Estimated by a model fitted to DFT

Q: What does estimated HSE06 give for a nearest-neighbor pair of strontium on the hafnium site and substitutional arsenic on the hafnium sublattice in polar orthorhombic HfO2 (remark: shallow levels aren't counted)?
A: The transition level above valence band (-1/-3) is 3.78 eV.

Q: What does surrogate HSE06 give for a single K interstitial immediately neighbouring the F-on-O substitution in α-quartz SiO2 (remark: shallow levels aren't counted)?
A: The (+2/0) level measured from the valence band maximum is 3.86 eV.

Q: What does estimated HSE06 give for a single W atom replacing Zr with an interstitial Ni atom as its nearest neighbour in baddeleyite (ZrO2) (remark: shallow levels aren't counted)?
A: The ε(+1/0) above the valence band maximum is 3.53 eV.

Task: estimate the estimated HSE06 result for the W_Si-V_Si pair in orthorhombic Si2N2O (remark: shallow levels aren't counted).
Answer: ε(-1/-2) referenced to the valence band edge 3.49 eV

Q: What does ML-predicted HSE06 give for N substituting for Si beside F in place of one C atom in 4H-SiC (remark: shallow levels aren't counted)?
A: The energy of the +2/+1 transition above the valence band top is 1.63 eV.

Task: estimate the ML-predicted HSE06 result for interstitial O beside O replacing a N atom in wurtzite GaN (remark: shallow levels aren't counted).
Answer: transition level above valence band (+1/-1) 1.71 eV

Q: What does ML-HSE06 give for Si on the N site next to Y in place of one Al atom in w-AlN (remark: shallow levels aren't counted)?
A: The E(0/-1) − E_VBM is 2.83 eV.

Task: estimate the estimated HSE06 result for Ge on the Ga sublattice and Te at a site normally held by As side by side in zinc-blende GaAs (F-43m) (remark: shallow levels aren't counted).
Answer: thermodynamic +2/0 level above the valence band 1.16 eV